1. MoTa in contact with a-ZrO2, with 7 O/nm² at the interface: ML-r²SCAN (remark: a learned potential made the glass) unrelaxed work of adhesion 3.00 J/m^2
2. Ba3Pt in contact with a-SiO2: ML-r²SCAN (remark: a learned potential made the glass) unrelaxed work of adhesion 2.36 J/m^2